# Properties predicted by machine learning for materials that may not exist (not simulated directly)

CeNbO4 (space group Pa-3, No. 205) | ML-r²SCAN+U | specific isochoric heat capacity cv at T = 298 K: 0.40 J g⁻¹ K⁻¹
BaZrS3 (space group Pnma, No. 62) | ML-r²SCAN+rVV10 | specific isochoric heat capacity cv at T = 298 K: 0.36 J g⁻¹ K⁻¹
MgFe2Hg4S8O6 (space group C2/m, No. 12) | ML-r²SCAN+U | specific isochoric heat capacity cv at T = 298 K: 0.34 J g⁻¹ K⁻¹
CaCu2V2O8 (space group I41cd) | ML-r²SCAN+U | specific isochoric heat capacity cv at T = 298 K: 0.62 J g⁻¹ K⁻¹
CsBaSbS4 (space group P21212, No. 18) | ML-r²SCAN+rVV10 | specific isochoric heat capacity cv at T = 298 K: 0.31 J g⁻¹ K⁻¹
ordered Mg0.5Hg0.5Te (space group R3m, No. 160) | ML-r²SCAN+rVV10 | specific isochoric heat capacity cv at T = 298 K: 0.20 J g⁻¹ K⁻¹
CaMg3Hg16O20 (space group P3m1, No. 156) | ML-DFT (r2SCAN) | specific isochoric heat capacity cv at T = 298 K: 0.23 J g⁻¹ K⁻¹
LiClO4 (space group Pnma, No. 62) | ML-DFT (r2SCAN) | specific isochoric heat capacity cv at T = 298 K: 0.95 J g⁻¹ K⁻¹
CaCrMnFeO6 (space group I4mm, No. 107) | ML-r²SCAN+U | specific isochoric heat capacity cv at T = 298 K: 0.62 J g⁻¹ K⁻¹
ZnScInSe4 (space group R3m, No. 160) | ML-DFT (r2SCAN) | specific isochoric heat capacity cv at T = 298 K: 0.31 J g⁻¹ K⁻¹
Sr3BiO3Cl3 (space group Pnma, No. 62) | ML-DFT (r2SCAN) | specific isochoric heat capacity cv at T = 298 K: 0.36 J g⁻¹ K⁻¹
CdGa6Bi2Te4Se9 (space group P21) | ML-r²SCAN+rVV10 | specific isochoric heat capacity cv at T = 298 K: 0.24 J g⁻¹ K⁻¹